Surrogate-model predictions for materials that may not exist (not first-principles results).

## BaAu2(SeO4)4 (space group No. 6)
ML-DFT-r2SCAN results
hydrostatic bulk modulus: 24 GPa

## Ho30Co3Pb2S10 (space group No. 148)
ML-r²SCAN+rVV10 results
remark: 4f moments left out
spin polarisation of current: -1 %

## Hf13Al2Si5 (space group No. 123)
ML-DFT-r2SCAN results
bulk over shear modulus: 1.71

## Mg3Ni4Zn(SeO4)8 (space group No. 12)
ML-r²SCAN+U results
volume: 12.4 Å³ per atom

## K2SiTe3 (space group P-1)
ML-r²SCAN+rVV10 results
formation energy with spin-orbit coupling: -0.78 eV/atom

## CaZr2In11Ag2IrPt (space group P-4m2)
ML-DFT-r2SCAN results
interband ε2 (1.5 eV): 28.0

## Cu2CrO2(VO4) (space group No. 12)
ML-r²SCAN+U results
distance to the next valence band of its spin: 0.067 eV

## Nd3NiGaS7 (space group No. 173), at 300 K
ML-DFT-r2SCAN results
frequency below which heat is carried (50%): 35.9 cm-1

## amorphous As23In17P60
ML-r²SCAN+rVV10 results
remark: a learned potential made the glass
mean coordination: 3.7

## FeTaO3 (space group C2/m)
ML-r²SCAN+U results
lead of parallel spins over the best other order: -18 meV per magnetic atom

## RbAlTe4 (space group No. 30)
ML-DFT-r2SCAN results
longitudinal sound speed: 2.46 km/s

## Eu2GeTe4 (space group No. 11)
ML-DFT-r2SCAN results
elastic constant (C44): 15.6 GPa

## Li4(SH)3Cl (space group No. 9)
ML-DFT-r2SCAN results
electron Frohlich coupling: 2.11

## Na2V(CO3)(PO4) (space group No. 4)
ML-r²SCAN+U results
density: 2.88 g/cm³

## fcc Au(100)/tetragonal Ta3B2(100) junction
ML-r²SCAN+rVV10 results
contact potential: 1.19 eV

## ordered CaS0.2Se0.8(001) surface (space group No. 71), from the bulk band edges
ML-r²SCAN+rVV10 results
electron affinity: 2.45 eV

## Ba2Rh2Sn (space group No. 15)
ML-r²SCAN+rVV10 results
sunlight absorbed by an opaque piece: 48.3 %

## Ba2Au3ZnCo4 (space group No. 115)
ML-DFT-r2SCAN results
interband ε2 (1 eV): 31.6

## EuCsCuSnSe4 (space group No. 5)
ML-r²SCAN+rVV10 results
elastic constant (C33): 44 GPa

## interface between Pd(111) and ZrN(110)
ML-r²SCAN+rVV10 results
remark: this method failed a lab check
contact angle: 8 degrees

## AuGeSiP3 (space group Cm)
ML-DFT-r2SCAN results
elastic constant (C11): 158 GPa

## HgS (space group No. 160), sulfur on the mercury site, in the growth that favours it most
ML-r²SCAN with HSE06 band edges results
remark: further charges may be stable
formation energy with Fermi level at valence band top (charge +2): 0.50 eV

## orthorhombic Zn2SnO4(101) [spinel (111)] on a trigonal SrMg2As2(0001) substrate
ML-r²SCAN+rVV10 with HSE06 band edges results
conduction offset (film less substrate): -1.38 eV

## Ta4Rh5Sb5 (space group No. 82)
ML-r²SCAN shifted to the HSE06 gap results
estimated onset above band gap: 0.494 eV